{"formula": "monoclinic In2Ge2O7(010)/c-BN(100)", "xc": "ML-r2SCAN+rVV10 with HSE06 band edges", "band offset CBM(In2Ge2O7) − CBM(BN) [eV]": -4.21}